Estimates, from a fitted model

# ML-estimated Debye characteristic temperature [K]; ML-estimated linear thermal expansion coefficient [ppm/K]; ML-estimated bulk modulus K [GPa]
BaMgSi3 = 355 13 55
BaRh2Al9 = 415 12 85
Ba2Yb3(PO)2 = 248 15 67
Ge0.85Sn0.15O2 = 621 5.7 198
NaIr2Se3.68S0.32 = 198 14 71
YFeAgSe3 = 207 11 53
Tl(NiO)2 = 225 16 70
CsI2Cl3 = 107 50 8.5
AgHgAs0.9Sb0.1S3 = 165 15 32.1
LuGe2Ru2 = 275 10 143
Sm2Ti2Ge8Gd3Co6 = 346 11 112
Mn9O8 = 510 12 151
F (Im-3m) = 157 44 3.93
Cd3Sb0.995P0.199As0.796Te0.01 = 165 14 51
Sc2Au2Sn = 256 14 108
RbGaTe2 (C2/c, monoclinic) = 142 27 17.0
Hf2Ni3 = 260 10 157
K2NaTe3Yb = 145 24 20.9
Au0.39Pt0.61Te2 = 188 12 57
LuMgPt0.24Cu3.76 = 289 16 104
Ti2Ru = 425 9 178
GaOTa = 379 9 204
Mn2W3C (P4132, cubic) = 348 7.7 283
Sc13Ga21Cu6 = 382 15 92
ZnSe0.85S0.15 = 279 8 67
MgPrSi3 = 381 12 75
La3P = 200 11 45.1
Ce3Ga11Pt = 282 15 84
La3Rh4Al13 = 403 12 105
Sr2MoPtO6 = 337 9 146
VCu2S4 = 268 13 32.7
Li3Lu2Nb3O12 = 437 12 123